compound & symmetry & system & functional & remark & result \\
\hline
(001)-oriented Ca$_{3}$Zn$_{3}$Al surface & Pm & - & an ML model of the study of adsorption in HSE06+D4 (starting from r²SCAN's structures) & - & energy of adsorption of OH from the D4-corrected HSE06 hybrid functional -2.07 eV \\
Mg$_{8}$SnPb$_{3}$S$_{16}$ & P$\bar{1}$ & - & ML-DFT (r2SCAN) & - & high-frequency dielectric constant ε$_{∞}$ (r2SCAN) 6.65 \\
La$_{2}$CoSi$_{3}$ & P6/mmm & - & ML-DFT (r2SCAN) & - & plasma frequency ω$_{p}$ 2.17 eV \\
CaAgLaS$_{3}$ & P2$_{1}$/m & Ag$_{\mathrm{Ca}}$ defect & ML-hybrid DFT (HSE06) & further charges may be stable & (0/-) thermodynamic transition level above the valence band edge 0.18 eV \\
BaCa$_{5}$Te$_{6}$ & C2/m & F$_{\mathrm{Te}}$ defect, under the most favorable growth conditions for the defect & ML-r²SCAN+rVV10 with HSE06 band edges & further charges may be stable & formation energy (E$_{F}$ = E$_{g}$/2) 0.60 eV \\
Ca$_{3}$TaO$_{7}$ & Cmcm & Ni$_{\mathrm{Ta}}$ defect & an ML model of the study of a defect (r²SCAN, against HSE06's band edges) & further charges may be stable & ΔE$_{f}$ of the defect at midgap under optimal growth conditions for its formation 1.07 eV \\
Im-3m Li(110) on P-4m2 CdZnTe2(100) [zincblende (110)] & - & - & ML-r²SCAN+rVV10 with HSE06 band edges & this method failed a lab check & barrier height Φ$_{Bn}$ 0.25 eV \\
Ge$_{12}$H$_{14}$PtP$_{4}$O$_{4}$ & Fdd2 & - & ML-r²SCAN+rVV10 & - & shear modulus μ 8.0 GPa \\